Surrogate-model predictions

[ML-DFT-r2SCAN] 4H-SiC (No. 186), vacancy-assisted diffusion of substitutional Mo on C sites, q = 0: migration barrier = 5 eV
[ML-predicted DFT-HSE06] CuAu-I ordered In₀.₅Ga₀.₅As (No. 115), complex formed by Sn on the In site and Ca on the Ga site, alloy with ordered site occupancy: association energy for Fermi level at the valence band maximum (energy cost of separating the pair) = 0.29 eV